These calculated values have been blurred a little, so none is exact

With approximate HSE06, we obtain for the Sc_Hf-Zr_Hf pair in polar orthorhombic HfO2 an energy released by the reaction Sc_Hf(0) + Zr_Hf(0) → Sc_Hf–Zr_Hf(0) of 0.05 eV. Calculations on Mg substituting for In beside a F_O substitution in bixbyite In2O3 with approximate HSE06 yield a binding energy for E_F pinned at mid-gap of 1 eV. Calculations on the Si_La-H_i complex in A-type La2O3 with approximate HSE06 yield a binding energy at E_F = the host's own trapped hole's level of 0.69 eV. Calculations on substitutional Ga on the Si site paired with substitutional Sb on the Si site at nearest-neighbour distance in diamond cubic Si [Fd-3m] with approximate HSE06 yield a binding energy (Fermi level at the conduction band's bottom) of 0.91 eV. With approximate HSE06, we obtain for the C_O-Ge_Al pair in α-Al2O3 [R-3c] (remark: C_O–Ge_Al(+4) may not be converged; the host may rearrange around C_O–Ge_Al(+4)) a reaction energy gain for C_O(+3) + Ge_Al(+1) → C_O–Ge_Al(+4) of -1.1 eV. Calculations on a missing O atom beside a C atom occupying an O site in α-quartz SiO2 with approximate HSE06 (remark: C_O–v_O(0) has rearranged away from the named sites) yield a binding energy when E_F lies at mid-gap of 0.92 eV. With approximate HSE06, we obtain for a nearest-neighbor pair of substitutional selenium on the phosphorus sublattice and cadmium at an indium site in zinc-blende InP [F-43m] a binding energy for E_F pinned at mid-gap of 0.47 eV. Calculations on substitutional beryllium on the gallium sublattice paired with sulfur substituting for nitrogen in α-GaN with approximate HSE06 yield a binding energy (positive if they attract) (Fermi level at the conduction band's bottom) of 1.16 eV.